This document contains no calculations or measurements, only machine-learned estimates of what each named method would give. Some random noise has been added.

The short answer is that the surrogate r2SCAN segregation energy for a substitutional Se atom at the interface that Si(001) forms with ScGe (remark: an idealized interface) is -3.8 eV.
For reference, the surrogate HSE06 pairing energy (isolated neutral defects minus neutral pair, positive if bound) for the Zn_i defect adjacent to the Se_O substitutional defect in ZrSiO4 is -0.1 eV.
Q: What is the surrogate r2SCAN segregation energy (minimum dopant energy over interface sites minus its energy within the semiconductor) for interstitial Ru at an interface site in the YSi/SiGe(110) stack (remark: an idealized interface)? A: about -2.21 eV.
The surrogate r2SCAN+rVV10 value of the relaxed separation work (lower of the values for leaving the impurity on the film or on the substrate) for the CuZn(110)/wurtzite-type GaN(10-10) interface after the addition of N at 3.0 atoms per nm² (remark: this method failed its lab check) is about 1.6 J/m².
For an extra Sc atom between lattice sites at the amorphous Hf0.5Zr0.5O1.45N0.36/Si(001) interface (remark: an idealized interface; a learned potential made the glass), the segregation energy per atom (most stable interface position minus a position inside the semiconductor) at the surrogate r2SCAN level of theory is -4.6 eV.
As for a complex of an extra Nb atom between lattice sites and the B interstitial at nearest-neighbour separation in SiGe, the pair dissociation energy (energy needed to split the neutral pair into isolated neutral defects) with surrogate HSE06 comes out at 1.68 eV.
The surrogate r2SCAN best-site segregation energy for the Ag_i defect where Ca5Ge3 (relaxed from COD 1525750) meets Si(001) (remark: an idealized interface) is -2.5 eV.
According to surrogate HSE06, the neutral-state binding energy for the Zr-on-Y substitution next to the Cu interstitial in bixbyite Y2O3 equals 0.4 eV.
Surrogate r2SCAN puts the interfacial segregation energy for substitutional S at the buried interface of Cr3Si-covered SiGe(001) (remark: an idealized interface) at about -1.8 eV.
For Sb at a site normally held by O paired with As occupying one O site at nearest-neighbour distance in litharge-type SnO (remark: all defects neutral), the surrogate HSE06 pairwise binding energy is 0.7 eV.
For the relaxed work of separation (impurity left on the energetically preferred surface) of Cu(111) on Ru-ended RuSi(111) (caesium chloride structure) with 0.11 ML of Ti between them (remark: not checked against measurements), surrogate r2SCAN yields 2.63 J/m2.
For the interfacial dopant segregation energy for interstitial Sc at the plane of contact between Ni5Ga3 (relaxed from COD 1523251) and Si(111) (remark: an idealized interface), the surrogate r2SCAN value is -3.2 eV.
Density functional theory with surrogate HSE06 puts the defect binding energy (pair and separate parts all uncharged, positive means bound) for a complex of a single Si atom replacing In and the In vacancy at nearest-neighbour separation in In2O3 at 2.22 eV.
In this work, the defect-pair binding energy (all species neutral, positive for attraction) for H substituting for O with H occupying one O site as its nearest neighbour in wurtzite ZnO at the surrogate HSE06 level is -0.3 eV.
When a layer of Ru(0001) on a substrate of baddeleyite-type HfO2(-111) with 9.2 atoms of Cl per square nanometre sandwiched between them (remark: this method failed a lab check: a work of adhesion's change between two substrates) is treated with surrogate r2SCAN+rVV10, the relaxed separation work (lower of the values for leaving the impurity on the film or on the substrate) is 0.5 J/m2.
With surrogate HSE06, the pairing energy (isolated neutral defects minus neutral pair, positive if bound) for one Pt atom in place of a host Ge atom adjacent to interstitial Pt in SiGe, ordered as zinc blende (the real alloy is random) is 1.34 eV.
This section concerns the N interstitial at the interface between TiNi2Ga and Si(111) (remark: an idealized interface), whose interfacial dopant segregation energy in surrogate r2SCAN is about -0.5 eV.
The surrogate r2SCAN relaxed work of separation for the Sn(100)-on-rock salt-type HfN(001) interface carrying N at a dose of 8.9e14 cm^-2 (remark: not checked against measurements) is 1.0 J/m².
